{"formula": "Ti₅Mn₄Ga₇Cu₂₈Ir₁₄", "sg": "P1", "xc": "ML-r²SCAN", "unscreened plasma frequency [eV]": 2.24}
{"formula": "Fe₃IrZn intermetallic", "sg": "C2/m", "xc": "ML-r²SCAN", "unscreened plasma frequency [eV]": 4.29}
{"formula": "Fe₂NiRh intermetallic", "sg": "I4/mmm", "xc": "ML-r²SCAN", "unscreened plasma frequency [eV]": 5.89}
{"formula": "ZrTa intermetallic", "sg": "P4/nmm", "xc": "ML-r²SCAN", "unscreened plasma frequency [eV]": 5.50}
{"formula": "WMn4Ru", "sg": "F-43m", "xc": "ML-r²SCAN", "unscreened plasma frequency [eV]": 2.17}
{"formula": "platinum copper germanide Pt₂CuGe", "sg": "Cmcm", "xc": "ML-r²SCAN", "unscreened plasma frequency [eV]": 5.46}
{"formula": "Ti6MnSi5", "sg": "Cmmm", "xc": "ML-r²SCAN", "unscreened plasma frequency [eV]": 2.29}
{"formula": "LaY₆Cu₆Ni₂Pd", "sg": "P6̄2m", "xc": "ML-r²SCAN", "unscreened plasma frequency [eV]": 3.18}
{"formula": "SrRh₂Ga₉ intermetallic", "sg": "P6/mmm", "xc": "ML-r²SCAN", "unscreened plasma frequency [eV]": 3.41}
{"formula": "YRu12N6", "sg": "R-3m", "xc": "ML-r²SCAN", "unscreened plasma frequency [eV]": 3.27}
{"formula": "Sc₈Ta₃Mn₃GaPt", "sg": "Pmmm", "xc": "ML-r²SCAN", "unscreened plasma frequency [eV]": 2.28}
{"formula": "Sc4CuAu2Sn", "sg": "R3m", "xc": "ML-r²SCAN", "unscreened plasma frequency [eV]": 3.14}